Surrogate-model predictions

surrogate r²SCAN+rVV10 predicts that tetragonal Nb₄O₅(100) on orthorhombic CaSO₄(010) (remark: this method failed a lab check: work of separation) has an ideal work of separation (W_sep) of 1.01 J/m2. surrogate r²SCAN+rVV10 gives hexagonal PtSb(10-10) on tetragonal CdAs₂(110) (remark: this method failed a lab check: work of separation) an ideal work of separation (W_sep) of 0.87 J/m2. surrogate r²SCAN+rVV10 predicts that rhombohedral perovskite LaCuO₃(01-12) on defect chalcopyrite ZnIn₂Te₄(001) (remark: this method failed a lab check: work of separation) has an ideal work of separation (W_sep) of 1.36 J/m2. surrogate r²SCAN+rVV10 gives Ca(001) on HfC(110) (rock salt structure) (remark: this method has passed no lab check, and failed one on pairs that react) a separation work of 2.72 J/m2. surrogate r²SCAN+rVV10 predicts that orthorhombic Si₂CN₄(100) on anti-K2NiF4-type Ca₄Bi₂O(001) has an ideal work of separation (W_sep) of 0.94 J/m2. surrogate r²SCAN+rVV10 predicts that tetragonal FePd(101) on cubic RuAl(110) has an ideal work of separation (W_sep) of 3.98 J/m2. surrogate r²SCAN+rVV10 predicts that cubic ZrMo₂(100) on layered perovskite Ca₃Ti₂O₇(100) (remark: this method failed a lab check: work of separation) has an ideal work of separation (W_sep) of 2.1 J/m2. surrogate r²SCAN+rVV10 gives R-3 Mo3Te4(01-12) on P4/mmm MnPt(001) an ideal work of separation (W_sep) of 1.74 J/m2. surrogate r²SCAN+rVV10 predicts that the interface between Sc(0001) and baddeleyite-structured HfO₂(−111) (remark: this method failed a lab check: a work of adhesion's change between two substrates) has a separation work of 2.24 J/m2. surrogate r²SCAN+rVV10 gives the interface between Sc(0001) and LaGaO₃(120) (remark: this method failed a lab check: a work of adhesion's change between two substrates) a separation work of 3.06 J/m2. surrogate r²SCAN+rVV10 predicts that monoclinic Ga₂O₃(100) on orthorhombic Rb₂P₃(111) has an ideal work of separation (W_sep) of 0.67 J/m2. surrogate r²SCAN+rVV10 predicts that cubic Laves phase YRh₂(111) on hexagonal BeO(0001)B (remark: this method failed a lab check: work of separation) has an ideal work of separation (W_sep) of 2.75 J/m2. surrogate r²SCAN+rVV10 gives body-centered cubic W(111) on cubic ScPd₃(100) an ideal work of separation (W_sep) of 4.02 J/m2. surrogate r²SCAN+rVV10 gives cubic BeS(111)A on rhombohedral TlErS₂(0001) an ideal work of separation (W_sep) of 0.26 J/m2. surrogate r²SCAN+rVV10 predicts that Pm-3m Sc3InN(100) on R-3c Cr2O3(10-11) (remark: this method failed a lab check: work of separation) has an ideal work of separation (W_sep) of 3.82 J/m2. surrogate r²SCAN+rVV10 predicts that ε-Ni₃N(10-11) on orthorhombic PtSi(011) has an ideal work of separation (W_sep) of 3.88 J/m2.